Properties predicted by machine learning (not simulated directly):

formula, method, interface energy [J/m²]
Yb3Si5 on c-BN(110), ML-r2SCAN, 3.4
Ca₅Si₃/c-BN(110), ML-r2SCAN, 2.9
PdH/InP(100), ML-r2SCAN, -0.1
MoIr/BAs(110), ML-r2SCAN, 1.6
ScNi₂Ga/ZnO(0001), ML-r2SCAN, -3.1
PtSi/ZnO(0001), ML-r2SCAN, -0.5
Zr2Pd on CdS(0001), ML-r2SCAN, -1.0
"Ti₅Ge₃/Si(110), with F segregated at the interface", ML-r2SCAN, -0.6
Rh2P on O-terminated diamond(111), ML-r2SCAN, -2.6
VPd₂/Ge(111), ML-r2SCAN, -0.2
Nb₃Sn/ZnS(001), ML-r2SCAN, 0.5
Ti₃Ir/InGaAs₂(001), ML-r2SCAN, 0.0
ZrGe/GaN(000-1), ML-r2SCAN, 0.9
ScRe₂/c-BN(001), ML-r2SCAN, 3.3
ScNiSi/AlSb(001), ML-r2SCAN, 0.7
W on GaN(0001), ML-r2SCAN, 2.0
Zr2Si on BP(001), ML-r2SCAN, 0.9
YAu/ZnTe(110), ML-r2SCAN, -0.5
W5Si3 on c-BN(001), ML-r2SCAN, 4.2
Ag₃In/AlAs(110), ML-r2SCAN, 0.8
NbN/CdSe(000-1), ML-r2SCAN, 0.0
"V₃B₂/Si(110), with Te segregated at the interface", ML-r2SCAN, 1.3
PdCu₃/InAlAs₂(110), ML-r2SCAN, 0.6
TiSb₂/Si(111), ML-r2SCAN, 1.0